Values estimated by a neural network (not calculations)

At the ML-PBEsol level, MnO3 (manganese(VI) oxide) (space group Pm-3m) shows an energy of the lowest non-ferromagnetic order relative to the ferromagnetic state of -5 meV per magnetic atom.

At the ML-r2SCAN level, a neutral Rh vacancy in Er2Hf2Si3Ge3Rh2 (space group Cm) (Rh-rich) shows a defect formation energy (no ionic relaxation) of 2.58 eV.